Estimated by a model fitted to DFT

surrogate r2SCAN+rVV10 predicts that TmOI(001) (P4/nmm) covered by InBi(001) (P4/nmm) (remark: this method failed a lab check: work of separation) has a work per unit area to separate the interface into two free surfaces of 0.2 J/m^2.